Predictions of a model fitted to DFT for known or invented materials (not simulated directly)

When potassium tetrafluorogallate [C2/m, monoclinic] is calculated with ML-DFT-r2SCAN, the Δn is 0.02.